Surrogate-model predictions

With ML-r2SCAN+rVV10, we obtain for the tetragonal RbAgO(110)/hexagonal AlN(11-20) interface a work of separation of 0.77 J/m².
With ML-r2SCAN+rVV10, we obtain for the hexagonal CuS(0001)/tetragonal TeO<sub>2</sub>(110) interface (remark: this method failed a lab check: work of separation) a work of separation of 0.64 J/m².
Calculations on the hexagonal YSi<sub>2</sub>(11-20)/t-HfO<sub>2</sub>(100) interface with ML-r2SCAN+rVV10 (remark: this method failed a lab check: work of separation) yield a work of separation of 1.33 J/m².
Calculations on the cubic BaMoO<sub>3</sub>(100)/β-Co(100) interface with ML-r2SCAN+rVV10 yield a work of separation of 2.78 J/m².
With ML-r2SCAN+rVV10, we obtain for Cmcm Ta3N5(110) on P-3m1 Cs2PtC2(10-10) a work of separation of 0.83 J/m².
With ML-r2SCAN+rVV10, we obtain for the monoclinic TaSb<sub>2</sub>(10-1)/monoclinic MoO<sub>2</sub>(10-1) interface a work of separation of 1.08 J/m².
With ML-r2SCAN+rVV10, we obtain for the orthorhombic TiSi(001)/fcc Cu(100) interface a work of separation of 2.92 J/m².
Calculations on the B2 YbIn(111)/hexagonal Ho(10-10) interface with ML-r2SCAN+rVV10 yield a work of separation of 2.52 J/m².